Estimates for ideal, clean interfaces

ScRh$_{3}$(100) covered by Nb$_{2}$GaC(0001) by ML-r²SCAN+rVV10 => ideal work of separation 6.05 J/m^2
Nb$_{5}$Ge$_{3}$(101) covered by TaO$_{2}$(101) by ML-r²SCAN+rVV10 => ideal work of separation 2.76 J/m^2
Ti$_{5}$Si$_{3}$(10$\bar{1}$0) covered by LuIr$_{2}$(100) by ML-r²SCAN+rVV10 => ideal work of separation 4.53 J/m^2
Pm-3m LaPd3(100) on I4/mcm RbN3(112) by ML-r²SCAN+rVV10 (remark: this method failed a lab check: work of separation) => ideal work of separation 0.67 J/m^2
P4/mmm TaRu(101) on Pm-3m HoHg(100) by ML-r²SCAN+rVV10 => ideal work of separation 3.23 J/m^2
Fd-3m YPt2(110) on P6222 NbSi2(10-10) by ML-r²SCAN+rVV10 => ideal work of separation 4.11 J/m^2
ScSi(111) covered by Pa(110) by ML-r²SCAN+rVV10 => ideal work of separation 2.67 J/m^2
P-3m1 SnS2(0001) on Fm-3m Mg2Si(110) by ML-r²SCAN+rVV10 => ideal work of separation 0.91 J/m^2
YNi$_{2}$(111) covered by TiW(110) [bcc (110)] by ML-r²SCAN+rVV10 => ideal work of separation 3.38 J/m^2
InP(111)A covered by GaAs(111)A by ML-r²SCAN+rVV10 => ideal work of separation 1.67 J/m^2
LaSb(100) covered by TaC(100) by ML-r²SCAN+rVV10 => ideal work of separation 1.12 J/m^2
Ni$_{3}$P(110) covered by TiTc(100) by ML-r²SCAN+rVV10 => ideal work of separation 4.3 J/m^2
I4/m Ti5Se4(100) on P41212 SiO2(100) by ML-r²SCAN+rVV10 (remark: this method failed a lab check: work of separation) => ideal work of separation 1.72 J/m^2
I-4 Zr3Te(110) on P4/nmm LaCuOS(001) by ML-r²SCAN+rVV10 (remark: this method failed a lab check: work of separation) => ideal work of separation 3.31 J/m^2
wurtzite-structured GaN(11$\bar{2}$0) with a Zn(0001) overlayer by ML-r²SCAN+rVV10 (remark: this method failed its lab check) => ideal work of separation 1.31 J/m^2
YGe(010) covered by Ti$_{2}$N(111) by ML-r²SCAN+rVV10 => ideal work of separation 2.95 J/m^2
Pnma PtGe(001) on I4/mmm Li2CN2(100) by ML-r²SCAN+rVV10 (remark: this method failed a lab check: work of separation) => ideal work of separation 0.66 J/m^2
NbIr(101) covered by TaRu(111) by ML-r²SCAN+rVV10 => ideal work of separation 4.48 J/m^2
R-3m KNdS2(10-11) on F-43m ZnS(110) by ML-r²SCAN+rVV10 => ideal work of separation 0.33 J/m^2
NaBr(100) covered by PtSb(10$\bar{1}$0) by ML-r²SCAN+rVV10 (remark: this method failed a lab check: work of separation) => ideal work of separation 0.24 J/m^2
I-42d AgGaTe2(110) on P63/mmc AgAlO2(10-10) by ML-r²SCAN+rVV10 => ideal work of separation 0.62 J/m^2
AlB$_{2}$(0001) covered by Ti$_{3}$Al(0001) by ML-r²SCAN+rVV10 => ideal work of separation 6.09 J/m^2
C49-structured ZrSi$_{2}$(001) with a Pd(001) overlayer by ML-r²SCAN+rVV10 (remark: this method has passed no lab check, and failed one on pairs that react) => ideal work of separation 4.31 J/m^2
CdF$_{2}$(110) covered by NdGaO$_{3}$(001) by ML-r²SCAN+rVV10 => ideal work of separation 1.72 J/m^2